Rough figures, taken from calculations and perturbed at random

Q: What does approximate HSE06 give for S on C's site next to Ti on Si's site in 4H-SiC (space group P63mc)?
A: The donor ionization energy (0/+) is 0.03 eV.

Q: What does approximate HSE06 give for the C–C complex (C(O)–C(O)) in low quartz (silicon dioxide)?
A: The (−/0) defect level below the bottom of the conduction band is 2.13 eV.

Q: What does approximate HSE06 give for the N–N complex (N(O)–N(O)) in A-type lanthanum(III) oxide (remark: a level of N_O–N_O may be missing)?
A: The (2−/2+) defect level below the bottom of the conduction band is 1.7 eV.

Task: estimate the approximate HSE06 result for C on O's site next to Ga on Zr's site in monoclinic ZrO2 (space group P21/c).
Answer: (2+/3+) defect level below the bottom of the conduction band 1.86 eV

Task: estimate the approximate HSE06 result for the Zn–Zn complex (Zn(Si)–Zn(Si)) in silicon-I.
Answer: (2−/−) defect level below the bottom of the conduction band 0.97 eV

Task: estimate the approximate HSE06 result for the B–F complex (B(Be)–F(O)) in wurtzite beryllia (remark: B_Be–F_O can rearrange into a lower defect).
Answer: (−/0) defect level below the bottom of the conduction band 1.95 eV

Task: estimate the approximate HSE06 result for the N–N complex (Nᵢ–Nᵢ) in wurtzite gallium(III) nitride.
Answer: donor ionization energy (0/+) 1.12 eV

Task: estimate the approximate HSE06 result for the Ca–H complex (Ca(La)–Hᵢ) in rhombohedral perovskite lanthanum aluminum oxide.
Answer: donor ionization energy (0/+) 5.27 eV